Within ML-r2SCANh, CdGaAlSiAs4 (Pc) is found to have a static dielectric constant ε<sub>0</sub> of 12. BAs(110) contacted by Ta<sub>2</sub>Co was studied in ML-DFT-r2SCAN, where its interface energy per unit area equals 1.1 J m⁻². The neutral O vacancy (V<sub>O</sub>) in O<sub>6</sub>RuZr<sub>2</sub> (Pc) (O-rich limit) was studied in ML-DFT-r2SCAN, where its defect formation energy equals 3.9 eV. the In<sub>0.125</sub>Al<sub>0.875</sub>As<sub>0.125</sub>P<sub>0.875</sub>/ZnCdS (Zn content 43.75%) heterojunction, pseudomorphic on InP(001) was studied in ML-HSE06 + spin-orbit coupling (remark: this method failed a lab check), where its valence band offset E<sub>v</sub>(first layer) − E<sub>v</sub>(second layer) equals 0.8 eV. TaIr on HfSiO<sub>4</sub>, with 7 O/nm² at the interface was studied in ML-DFT-r2SCAN (remark: a learned potential made the glass), where its rigid work of separation equals 1.8 J m⁻². amorphous Sc0.9Zn0.1O1.45 on GaN was studied in ML-r2SCAN with hybrid band edges (remark: a learned potential made the glass; this method failed a lab check), where its electron tunneling barrier equals 1.6 eV. Nb<sub>2</sub>O<sub>8</sub>PbRb<sub>2</sub>Zn (Pca2<sub>1</sub>) was studied in ML-G0W0 with spin-orbit coupling, where its predicted energy band gap equals 5.5 eV. amorphous aluminum calcium silicon oxide (Ca/(Al+Ca+Si) = 0.1, Si/(Al+Ca+Si) = 0.1) was studied in ML-r2SCAN+rVV10 (remark: a learned potential made the glass), where its Young modulus equals 131 GPa.